Surrogate-model predictions

Within surrogate HSE06, the Zn_Al-Na_i complex in α-Al2O3 is found to have a E_B (neutral) of 7.7 eV.

The nearest-neighbour pair of As occupying one O site and the Sn-on-In substitution in cubic In2O3 was studied in surrogate HSE06, where its binding energy associated with As_O(-1) + Sn_In(+1) → As_O–Sn_In(0) equals 0.69 eV.